Sc3Mo (space group P63/mmc) was studied in ML-r2SCAN, where its ε$_2$ at 1 eV excluding the intraband (Drude) term equals 36.1.